Rough figures, taken from calculations and perturbed at random

approximate HSE06 run on cubic diamond (C), substitutional P on the C site adjacent to P on the C sublattice (remark: P_C–P_C(-2) has rearranged away from the named sites; the host may rearrange around P_C–P_C(-2)) finished: fixed-charge binding energy (q = -2) = 3.36 eV
approximate HSE06 run on HfZrO4 (Pc), La on Zr's site next to Mg on Hf's site, an ordered alloy (remark: the host may rearrange around La_Zr–Mg_Hf(-1); the host may rearrange around Mg_Hf(0)) finished: binding energy of the pair in charge state -1 = 0.9 eV
approximate HSE06 run on 2H-WSe2 (P63/mmc), complex of Ta substituting for W and H at an interstitial site at nearest-neighbour separation finished: complex binding energy, Ta_W(-1) + H_i(+1) → Ta_W–H_i(0) = 0.83 eV
approximate HSE06 run on silicon, vacancy on the silicon site beside zinc replacing a silicon atom finished: pair binding energy at total charge -1 = 2.39 eV
approximate HSE06 run on 2H-WS2 (P63/mmc), interstitial H with Cl at a site normally held by S as its nearest neighbour finished: binding energy of the neutral pair = 1.41 eV
approximate HSE06 run on monoclinic HfO2, nearest-neighbor pair of substitutional scandium on the hafnium sublattice and fluorine substituting for oxygen finished: pair binding energy (F_O(+1) + Sc_Hf(0) → F_O–Sc_Hf(+1)) = 0.34 eV
approximate HSE06 run on wurtzite ZnO, nearest-neighbor pair of S replacing an O atom and Ag on the Zn site finished: fixed-charge binding energy (q = -1) = 0.14 eV
approximate HSE06 run on 4H-SiC, Mg substituting for Si as a nearest neighbour of S on the C sublattice finished: binding energy associated with Mg_Si(-1) + S_C(+2) → Mg_Si–S_C(+1) = 2.03 eV
approximate HSE06 run on monoclinic ZrO2, Sc substituting for Zr paired with Ta substituting for Zr finished: neutral-state association energy = 4.39 eV
approximate HSE06 run on bixbyite In2O3 (Ia-3), Ti_In-O_i complex finished: complex binding energy for total charge +2 = 0.32 eV
approximate HSE06 run on diamond-cubic Ge, Sn on the Ge sublattice in the first coordination shell of an empty Ge lattice site finished: binding energy (positive if they attract) (Sn_Ge(0) + v_Ge(-2) → Sn_Ge–v_Ge(-2)) = 0.58 eV
approximate HSE06 run on wurtzite GaN, Si_Ga-V_Ga pair finished: binding energy of the neutral pair = 2.39 eV
approximate HSE06 run on wurtzite AlN (P63mc), Ti at a site normally held by Al as a nearest neighbour of Li on the Al sublattice finished: energy released by the reaction Li_Al(-2) + Ti_Al(0) → Li_Al–Ti_Al(-2) = 0.2 eV
approximate HSE06 run on bixbyite Y2O3, complex of the Zr-on-Y substitution and the Y vacancy at nearest-neighbour separation (remark: the host may rearrange around Zr_Y–v_Y(+2); the host may rearrange around v_Y(+1)) finished: binding energy of the +2 complex = 0.1 eV
approximate HSE06 run on anatase TiO2 (I41/amd), nearest-neighbour pair of interstitial H and an interstitial H atom finished: neutral complex dissociation energy = -0.15 eV
approximate HSE06 run on α-Al2O3, 1NN complex of a vacancy left by a missing Al atom with Zn substituting for Al (remark: Zn_Al–v_Al(-4) may not be converged; Zn_Al–v_Al can rearrange into a lower defect; v_Al can rearrange into a lower defect) finished: binding energy (positive if they attract) (Zn_Al(-1) + v_Al(-3) → Zn_Al–v_Al(-4)) = -1.54 eV